Formula, Symmetry, Case, Functional, Work function [eV]
Li2Rh2C(104) slab, "P4/mmm, No. 123", -, ML-r2SCAN, 3.70
Ni3InGe2(10-11) slab, "P6/mmm, No. 191", -, ML-r2SCAN, 4.56
RuIn2, P4/mmm, (100) surface, ML-r2SCAN, 4.16
Cu5O3, P-1, (101) surface, ML-r2SCAN, 5.36
NiPd2Pt3(21-1) slab, "C2/c, No. 15", -, ML-r2SCAN, 5.25
Zr2Mn(11-20) slab, "P-3m1, No. 164", -, ML-PBEsol, 3.97
SnNbSe4(100) slab, "P2/m, No. 10", -, ML-r2SCAN+rVV10, 5.31
Ti5Si4(021) slab, "Pnma, No. 62", -, ML-r2SCAN, 4.07
ordered Na0.5Li0.5C6(20-21) slab, "P-6m2, No. 187", -, ML-PBEsol, 3.52
La2Ir3PtGe4, P-4m2, (110) surface, ML-r2SCAN, 3.81
CaV2Al2B(001) slab, "P4/mmm, No. 123", -, ML-r2SCAN, 2.71
ScNi2In(0001) slab, "P63/mmc, No. 194", -, ML-r2SCAN, 3.33
Co2LaAs(10-1) slab, "P21/c, No. 14", -, ML-r2SCAN+rVV10, 3.05
La4Ga2Si5, P2/m, (11-1) surface, ML-r2SCAN, 3.50
Hf11N15(001) slab, "C2/m, No. 12", -, ML-PBEsol, 5.58
RuPt3(101) slab, "I4/mmm, No. 139", -, ML-r2SCAN, 5.13
NaAl4Mo3Re4O27, P21, (021) surface, ML-r2SCAN, 5.75
Nb2RhSi2(010) slab, "C2/m, No. 12", -, ML-r2SCAN, 4.47
Eu2PBr2(0001) slab, "P-3m1, No. 164", -, ML-r2SCAN+rVV10, 4.91
Cu3Si (tricopper silicide), "Pmmn, No. 59", (101)-oriented surface, ML-r2SCAN, 4.61
YPdSn, Pnma, (100) surface, ML-r2SCAN, 2.67
YVGe, I4/mmm, (001) surface, ML-r2SCAN, 2.67
Rb2Ca2Al2As7Au6(101) slab, "C2, No. 5", -, ML-r2SCAN, 4.22
LaIrGe2, Cmcm, (130) surface, ML-r2SCAN, 3.86